Properties predicted by machine learning for known or invented materials (not calculations)

Within ML-r2SCAN, amorphous Ni89P9Si2 alloy (remark: a learned potential made the glass) is found to have a gravimetric density of 8.57 g/cm^3.

the ZnS0.4375Te0.5625–AlAs heterointerface, pseudomorphic on GaAs(001) was studied in ML-HSE06 + SOC (remark: this method failed a lab check), where its conduction band offset of the second layer with respect to the first layer equals -0.22 eV.